ML-HSE gives Pr2CI2 in P-3m1 (remark: 4f levels left out) an estimated band gap Eg of 0.85 eV.
ML-HSE predicts that CsAsF₆ in R3̄ has an ε∞ of 1.94.
ML-r²SCAN gives non-crystalline P₀.₄₄Se₀.₃₃S₀.₂₃ (remark: a learned potential made the glass) a static dielectric constant ε0 of 8.6.
ML-r2SCAN+rVV10 predicts that a dilute Ga solute in C in R-3m has a solution energy relative to the elemental solute of 6.77 eV.
ML-r2SCAN+rVV10 predicts that hexagonal GaN(112̄0) on hexagonal WS₂(0001) (remark: this method failed a lab check) has a work of separation (WoS) of 0.41 J m⁻².
ML-r2SCAN+rVV10 predicts that MoCu₂Se₄ in bilayer form (remark: this method failed a lab check) has a reversible work of separation per unit interface area of 0.316 J m⁻².
ML-r2SCAN+rVV10 predicts that Al(001) on NiGe(210) (MnP structure) (remark: this method failed a lab check) has an interfacial cleavage energy of 2.23 J m⁻².
ML-r2SCAN+rVV10 with HSE06 band edges gives the TiC(100)/1L-InSe junction (remark: this method failed a lab check) an n-SBH of 0.49 eV.
ML-r2SCAN+rVV10 predicts that K2Cr2TiSe6 in C2/m has a K0 of 41.5 GPa.
ML-GGA-PBEsol predicts that VSn₂ in Fddd has a K0 of 107 GPa.
ML-r²SCAN predicts that the germanium–zinc anti-site defect pair in ZnGeF₆ in P3̄1c (charge: 0) has a formation energy of a close antisite pair of 2.60 eV.
ML-r²SCAN predicts that Sr₄LaGa₃Pt₂ in P6̄m2 has an estimated band gap Eg of 0.00 eV.